Surrogate-model predictions

Compound	Space group	Case	Functional	Result
monoclinic HfO2	-	first-neighbour pair formed by I occupying one O site and substitutional Zr on the Hf site	ML-predicted HSE06	binding energy (positive if they attract) (between neutral defects) 0.38 eV
alpha-quartz GeO2	P3121	Si_Ge-Mn_i pair	estimated HSE06	complex binding energy, Si_Ge(0) + Mn_i(-1) → Si_Ge–Mn_i(-1) 0.18 eV
c-Si	-	nearest-neighbor pair of a Fe interstitial and a Bi atom occupying a Si site	ML-predicted HSE06	binding energy (attraction positive) for Bi_Si(+1) + Fe_i(0) → Bi_Si–Fe_i(+1) 0.03 eV
wurtzite GaN	-	vacancy of N next to interstitial Ga	surrogate HSE06	neutral complex dissociation energy 3.39 eV
cubic In2O3	-	Nb on In's site next to interstitial In	ML-estimated HSE06	pair binding energy (Nb_In(+2) + In_i(+3) → Nb_In–In_i(+5)) -1.69 eV
hexagonal BN	-	I_N-Sn_B complex	surrogate HSE06	binding energy of the -1 complex 1.15 eV
monoclinic ZrO2	P21/c	Nb on Zr's site next to Ti on Zr's site	surrogate HSE06	pair binding energy at total charge 0 0.28 eV
α-Al2O3	-	Ti replacing an Al atom beside a Sn atom occupying an Al site	surrogate HSE06	binding energy (positive if they attract) (Sn_Al(-1) + Ti_Al(0) → Sn_Al–Ti_Al(-1)) 0.5 eV
4H-SiC	-	aluminum on the silicon site paired with an Al_Si substitution	ML-predicted HSE06	complex binding energy with E_F at the conduction band's bottom -0.52 eV
HfSiO4	I41/amd	one Be atom in an interstitial position and the O vacancy side by side	surrogate HSE06	defect-pair binding energy for v_O(-2) + Be_i(0) → v_O–Be_i(-2) 2.32 eV
zinc-blende InP	F-43m	complex of a Be interstitial and interstitial O	ML-estimated HSE06	binding energy for all-neutral constituents 0.53 eV
crystalline InGaZnO4, with Ga and Zn ordered in rows	-	nearest-neighbor pair of manganese on the gallium site and lithium at a gallium site	surrogate HSE06	binding energy (positive if they attract) (between neutral defects) 1.47 eV
β-Ga2O3	-	first-neighbour pair formed by substitutional Al on the Ga site and one Cd atom in place of a host Ga atom	ML-HSE06	binding energy (positive if they attract) (Al_Ga(0) + Cd_Ga(-1) → Al_Ga–Cd_Ga(-1)) 0.05 eV
zinc-blende GaAs	-	nearest-neighbour configuration of an extra C atom between lattice sites and a single Lu atom replacing Ga	ML-estimated HSE06	binding energy (positive if they attract) (Lu_Ga(0) + C_i(+1) → Lu_Ga–C_i(+1)) 0.38 eV
bulk 2H-MoS2	-	Al_Mo-Re_Mo pair	ML-HSE06	energy gain upon Al_Mo(-2) + Re_Mo(+1) → Al_Mo–Re_Mo(-1) 0.85 eV